- AuCuLa6 (space group Pmmn): ML-r2SCAN meta-GGA formation enthalpy -0.23 eV atom⁻¹
- CaGa2S4 (calcium thiogallate) (space group Fddd), point defect Ga(Ca), in the growth that favours it most: ML-r2SCAN with HSE06 band edges (remark: further charges may be stable) formation energy for EF in the middle of the band gap 1.33 eV
- Ag2ZnSnS4 (001) covered by rhombohedral InSe (0001): ML-r2SCAN+rVV10 (remark: this method failed a lab check) ideal work of separation (W_sep) 0.37 J m⁻²
- Nd2O3 (space group Cmc21), F on O's site: ML-HSE06 hybrid DFT (remark: further charges may be stable; 4f levels left out) (+1/0) level relative to the valence band maximum 4.67 eV
- Sn (100)/BAs (110): ML-r2SCAN+rVV10 with HSE06 band edges electron injection barrier 1.53 eV
- La9Si2W6O23 (space group Cmm2): ML-r2SCAN meta-GGA formation enthalpy -2.99 eV atom⁻¹
- PtNaKSiTe4 (space group I4/mcm): ML-r2SCAN+rVV10 average electron effective mass 0.34 m₀
- Nb4N5 deposited on Si (111), with Al segregated at the interface: ML-r2SCAN meta-GGA interfacial energy σ 1.13 J m⁻²
- Bi5Te2Se3I5 (space group P-1): ML-vdW-DF3-opt2 formation enthalpy -0.33 eV atom⁻¹
- K3CO3F (space group R-3c), point defect N(O): ML-r2SCAN with HSE06 band edges (remark: further charges may be stable) (+1/0) level relative to the valence band maximum 0.39 eV
- amorphous SiO2/HfO2 with a mixed-oxide dipole layer (50% La, 50% Sc): ML-r2SCAN meta-GGA (remark: a learned potential made the glass; this method failed a lab check; the HfO2 is largely crystalline) Vth shift -0.418 V
- Tl (0001)/ML MoSe2: ML-r2SCAN+rVV10 with HSE06 band edges (remark: this method failed a lab check) electron injection barrier 0.36 eV